Approximate values from a learned model for materials that may not exist.

Q: What does ML-r2SCAN meta-GGA give for a dilute Pt solute in Sc in P63/mmc?
A: The heat of solution with respect to the pure elemental solute is -2.04 eV.

Task: estimate the ML-r2SCAN meta-GGA result for a dilute Sc solute in platinum.
Answer: heat of solution with respect to the pure elemental solute -4.37 eV